ML estimates for possibly hypothetical materials (not calculations):

[ML-DFT-r2SCAN] largely disordered CdRe/HfO2, with 7 O/nm² at the interface (remark: a learned potential made the glass): unrelaxed work of separation = 2.6 J m⁻²
[ML-DFT-r2SCAN] body-centered tetragonal indium metal, isolated Cu solute atom: solution enthalpy referenced to the pure solute element = 0.8 eV
[ML-r2SCANh] orthorhombic SrInN7 in Fddd, #70: ε_s = 9
[ML-r2SCAN+rVV10 with HSE06 band edges] Fm-3m ZrO2(110) on I-42d AgAlTe2(110): valence band offset of ZrO2 with respect to AgAlTe2 = -3.3 eV
[ML-DFT-r2SCAN] monoclinic Y4N3 in C2/m, #12: shear modulus of elasticity = 86 GPa
[ML-r2SCAN with HSE06's shift] glassy HfO2–Ta2O5–SiO2 (55.2 mol% HfO2, 22.7 mol% Ta2O5, 22.1 mol% SiO2) (remark: a learned potential made the glass; this method failed a lab check): estimated Tauc optical gap = 5.0 eV
[ML-DFT-r2SCAN] triclinic Zn8V5O16 in P-1, #2: formation energy per atom = -2.0 eV/atom
[ML-DFT-r2SCAN] monoclinic ordered Cs2Ga0.5Al0.5SbTe(201) slab in C2, #5, from the bulk band edges: E_vac − E_VBM = 3.3 eV
[ML-r2SCAN on a learned potential's paths] hexagonal YPtAl in P-62m, #189, yttrium vacancy hopping, path: the easiest: migration energy = 1.8 eV
[ML-r2SCAN with HSE06 band edges] MgO in Fm-3m, S on O's site (remark: further charges may be stable): charge-state transition level (1+/0) referenced to the VBM = 1.0 eV
[ML-r2SCAN+rVV10 with HSE06 band edges] P-43m Cu3TaS4(100) on P42/mnm TiO2(100): valence band offset of Cu3TaS4 with respect to TiO2 = 2.3 eV
[ML-r2SCAN+rVV10 with HSE06 band edges] InGaO3 (11-20) grown on InNbO4 (11-1): valence band offset of InGaO3 with respect to InNbO4 = 0.3 eV
[ML-r2SCAN+rVV10] tetragonal CaCdSe2 in I-42d, #122, at T = 300 K: isotopically pure κ_ph = 1.6 W/(m K)
[ML-HSE06+SOC] AlP/AlSb0.875As0.125 interface, (001) orientation, at the in-plane lattice constant of In0.375Al0.625As (remark: this method failed a lab check): valence band offset of AlP with respect to AlAs0.125Sb0.875 = -1.1 eV
[ML-r2SCAN+rVV10 with HSE06 band edges] RbSmO2 (10-14) grown on YNiSb (110) (remark: 4f levels left out): valence band offset of RbSmO2 with respect to YNiSb = -3.5 eV
[ML-HSE06+SOC] In0.3125Ga0.6875As0.1875Sb0.8125/GaSb interface, (110) orientation, at the in-plane lattice constant of GaSb (remark: this method failed a lab check): valence band offset of In0.3125Ga0.6875As0.1875Sb0.8125 with respect to GaSb = 0.0 eV
[ML-DFT-r2SCAN] cubic BaCaAg4Sn in F-43m, #216: formation energy per atom = -0.3 eV/atom
[ML-DFT-HSE06] SnInRhO4 in Cm: ε_∞ = 5.8
[ML-r2SCAN+rVV10] monoclinic ZnSn2Sb2(22-1) slab in C2, #5: workfunction = 4.5 eV
[ML-DFT-r2SCAN] trigonal CoPtAs2 in P-3m1, #164: shear modulus of elasticity = 51 GPa
[ML-DFT-r2SCAN] Ta3Nb4Sb in I4mm: shear modulus of elasticity = 53 GPa
[ML-DFT-r2SCAN] melt-quenched amorphous Fe63B27Si10 (remark: a learned potential made the glass): formation energy E_f = -0.1 eV/atom
[ML-r2SCAN+rVV10 with HSE06 band edges] SiC (110) (F-43m) covered by BaNbO3 (110) (remark: this method failed a lab check): E_c − E_F at the interface = 0.6 eV
[ML-r2SCAN+rVV10 with HSE06 band edges] LiI (100) grown on PdS (101): valence band offset of LiI with respect to PdS = -0.6 eV